Estimates, from a fitted model

# ML-estimated band gap [electron-volts]; ML-estimated bulk modulus [gigapascals]; ML-estimated Debye temperature [K]; ML-estimated Young's modulus [GPa]
Na2B2SO5 | 5.83, 43.9, 438, 58
Cu2RbB3O7 | 2.56, 48.3, 374, 70
Ag2Al2Pr2S3Cl8 [P-62c] | 3.46, 34.6, 213, 37.5
AlTl2TeI9 | 1.81, 11.5, 96.1, 14.0
Sr2GeN3 | 2.48, 94, 370, 110
GdBO2.76Se0.24 | 4.28, 121, 399, 124
Sr2Ni0.73Zn0.27TeO6 | 3.85, 141, 396, 134
Sn0.14TePb0.86 | 0.17, 41.2, 175, 62
Pt2Tl5Br5I4 | 1.51, 16.9, 104, 18.9
RbAsMnO4 | 3.50, 49.5, 319, 59
Ir0.2Ru0.8O2 | 0.48, 283, 518, 264
GeB3 [Imma] | 1.97, 141, 796, 281
Sr3Br0.092N0.828O0.06Sb | 1.20, 48.3, 283, 85
Sn0.3Ti0.7O2 | 3.23, 205, 685, 281
PbSb2O3F2 | 3.35, 34.2, 213, 48.8
LiTa3Te2S12 | 1.30, 34.8, 224, 46.3
Bi0.9Sb1.1Te0.5Se2.5 | 0.29, 44.8, 181, 50.0
ScBaBrO2 | 4.91, 69, 313, 100
Tl2Te0.85S0.15Br6 | 2.09, 18.6, 117, 19.8
Zn0.97Cd0.03S | 3.57, 76, 336, 86
Hf0.34Ti0.66S3 | 1.26, 46.6, 302, 66
Cl2O2S [Pnma] | 5.61, 7.8, 171, 11.5
Ho0.03Lu1.97O3 | 5.61, 156, 386, 195
Cd0.96In0.04S | 2.47, 60, 214, 46.8
RhBiO3 | 1.03, 164, 347, 158
Co0.017Fe0.153ZrSe2 | 0.47, 51, 235, 66
Ga0.95B0.05Sb | 0.67, 59, 275, 84
Fe3YbP2O11 | 2.55, 140, 499, 159
InTl6Te3I21 | 1.55, 15.3, 102, 18.0
SnReSe3S | 0.85, 40.2, 183, 54
Sc4N2S2.85O0.15 | 2.13, 98, 456, 136
In2Sb3S7Ni | 1.29, 39.4, 234, 52